Estimated by a model fitted to DFT

Ba₃SnO(111) deposited on Nb₅Te₄(100) was studied in ML-r2SCAN+rVV10, where its ideal work of separation equals 0.8 J m-2.

Pm-3m CoAl(110) on P6422 TaSi2(0001) was studied in ML-r2SCAN+rVV10, where its ideal work of separation equals 4.2 J m-2.

Within ML-r2SCAN+rVV10, RuSi(100) deposited on Rb₂HgO₂(001) is found to have an ideal work of separation of 0.4 J m-2.

Al(111) on ScPO4(100) (zircon structure) was studied in ML-r2SCAN+rVV10 (remark: this method failed a lab check: a work of adhesion's change between two substrates), where its ideal work of separation equals 0.5 J m-2.

Within ML-r2SCAN+rVV10, Pnma CoB(210) on P-62m SrP(10-10) (remark: this method failed a lab check: work of separation) is found to have an ideal work of separation of 2.1 J m-2.

Within ML-r2SCAN+rVV10, the interface between NiAl(110) and Pb-terminated PbTiO₃(100) (tetragonal perovskite type) (remark: this method failed a lab check: a work of adhesion's change between two substrates) is found to have an ideal work of separation of 1.1 J m-2.

Within ML-r2SCAN+rVV10, Se(10-10) deposited on B₆P(10-11) is found to have an ideal work of separation of 2.4 J m-2.

Within ML-r2SCAN+rVV10, Al(111) on HfSiO4(100) (zircon structure) (remark: this method failed a lab check: a work of adhesion's change between two substrates) is found to have an ideal work of separation of 0.8 J m-2.

the interface between Cr(110) and SrO(110) (rock salt type) was studied in ML-r2SCAN+rVV10 (remark: this method failed a lab check: a work of adhesion's change between two substrates), where its ideal work of separation equals 1.8 J m-2.

P63/mmc MoTe2(0001) on Fm-3m Na2S(111) was studied in ML-r2SCAN+rVV10, where its ideal work of separation equals 0.3 J m-2.

the interface between Bi(0001) and S-terminated Ti₂SC(0001) (211 MAX type) was studied in ML-r2SCAN+rVV10 (remark: this method has passed no lab check, and failed one on pairs that react), where its ideal work of separation equals 0.7 J m-2.

HoAs(100) deposited on MnPt(101) was studied in ML-r2SCAN+rVV10, where its ideal work of separation equals 2.2 J m-2.

Within ML-r2SCAN+rVV10, the interface between Ca(001) and TaN-terminated TaN(11−21) (ε-TaN structure) (remark: this method has passed no lab check, and failed one on pairs that react) is found to have an ideal work of separation of 2 J m-2.

HfSiS(001) deposited on Pd₇Se₄(010) was studied in ML-r2SCAN+rVV10, where its ideal work of separation equals 1.1 J m-2.

Within ML-r2SCAN+rVV10, Ag(111) deposited on Ta(111) is found to have an ideal work of separation of 2.8 J m-2.

Within ML-r2SCAN+rVV10, Sb(0001) deposited on MgS(100) (remark: this method failed a lab check: work of separation) is found to have an ideal work of separation of 0.3 J m-2.

Within ML-r2SCAN+rVV10, KZnF₃(100) deposited on Cu₃TaSe₄(100) is found to have an ideal work of separation of 0.6 J m-2.

Within ML-r2SCAN+rVV10, Pnma Co2Si(101) on I-42d AgInS2(110) (remark: this method failed a lab check: work of separation) is found to have an ideal work of separation of 2.1 J m-2.

Sr₃Sn₂O₇(100) deposited on AlInP₂(001) [zincblende (100)] was studied in ML-r2SCAN+rVV10, where its ideal work of separation equals 1 J m-2.

Within ML-r2SCAN+rVV10, Fm-3m Ca(111) on Pnma Ca2Ge(011) (remark: this method failed a lab check: work of separation) is found to have an ideal work of separation of 1 J m-2.

Within ML-r2SCAN+rVV10, the interface between Cd(0001) and YAlO₃(100) (orthorhombic perovskite type) (remark: this method failed a lab check: a work of adhesion's change between two substrates) is found to have an ideal work of separation of 0.7 J m-2.

Within ML-r2SCAN+rVV10, Fm-3m NdSb(100) on Fm-3m Al(100) is found to have an ideal work of separation of 1.2 J m-2.

I4/mcm Ta5Si3(101) on F-43m BeSe(110) was studied in ML-r2SCAN+rVV10 (remark: this method failed a lab check: work of separation), where its ideal work of separation equals 1.3 J m-2.

Within ML-r2SCAN+rVV10, P4/mmm FePt(101) on Pnma IrSi(011) is found to have an ideal work of separation of 3.1 J m-2.